Output of a DFT surrogate for materials that may not exist:

Q: What does ML-r2SCAN with HSE06 band edges give for the point defect Hᵢ in B₃BiF₁₂ (P6₃/m, No. 176) (at the chemical potential limit most favorable to the defect) (remark: further charges may be stable)?
A: The defect formation energy at mid-gap is 0.62 eV.